According to ML-DFT-r2SCAN, a neutral missing oxygen atom in SrScO₃ (space group Pm3̄m) (O-rich limit) has a defect formation energy of -0.48 eV. At the ML-DFT-r2SCAN level, a neutral Al vacancy in Rh2AlLa2 (space group Cmmm) (Al-rich) shows a defect formation energy of 1.99 eV. According to ML-DFT-r2SCAN, a neutral Nb vacancy in Nb7S2 (space group I4/mmm) (Nb-rich) has a defect formation energy of 1.59 eV. At the ML-DFT-r2SCAN level, a neutral missing tantalum atom in Ta₃N₄ (space group I4/mmm) (Ta-rich limit) shows a defect formation energy of 1.22 eV.